compound	symmetry	theory	universal anisotropy index A^U
La4PtTe2Se	P2/m	ML-r2SCAN+rVV10	1.05
Lu3O4F	C2/c	ML-r2SCAN	0.65
NaSrSbTeCO8	Pm	ML-r2SCAN	1.14
TiPS	P4nc	ML-r2SCAN	0.39
Ba2RhBi3	Fmmm	ML-r2SCAN	1.53
Mg3ZnPa3	C2/m	ML-r2SCAN	0.83
CaMg10Sn2	Fmmm	ML-r2SCAN	0.242
LaMn3Sc4O12	Im-3	ML-r2SCAN+U	0.039
K2ZnSn	Cmcm	ML-r2SCAN	1.20
Hf3V2Ru10C5	I4/mmm	ML-r2SCAN	0.072
La3Sc3Ta3Mn3Al	Fm-3	ML-r2SCAN	0.143
C9H3Co2FO6	C2/c	ML-r2SCAN+rVV10	3.8